Machine-learning estimates, not calculations

Task: estimate the ML-r2SCAN+rVV10 result for Co$_2$MnSi(211) on Ta$_6$S(001).
Answer: work of separation per unit area 4.5 J/m²

Task: estimate the ML-r2SCAN+rVV10 result for the α-CdP2(100)/rhombohedral BaSnF6(10-10) interface.
Answer: work of separation per unit area 0.3 J/m²

Task: estimate the ML-r2SCAN+rVV10 result for NiAl(111) on La$_2$O$_2$Te(101) (remark: this method failed a lab check: work of separation).
Answer: work of separation per unit area 1.3 J/m²

Q: What does ML-r2SCAN+rVV10 give for Ni$_3$P(110) on KMgF$_3$(100) (remark: this method failed a lab check: work of separation)?
A: The work of separation per unit area is 0.5 J/m².

Q: What does ML-r2SCAN+rVV10 give for Cmcm HfGe2(021) on Fm-3m Yb(110)?
A: The work of separation per unit area is 2.3 J/m².

Task: estimate the ML-r2SCAN+rVV10 result for P63/mmc La(0001) on P63mc ZnS(0001)A (remark: this method failed a lab check: work of separation).
Answer: work of separation per unit area 1.8 J/m²

Q: What does ML-r2SCAN+rVV10 give for P-3m1 Pr2O2S(0001) on Fd-3m Si(111)?
A: The work of separation per unit area is 1.4 J/m².

Q: What does ML-r2SCAN+rVV10 give for KAgO(110) on Sr$_2$NBr(0001)?
A: The work of separation per unit area is 0.3 J/m².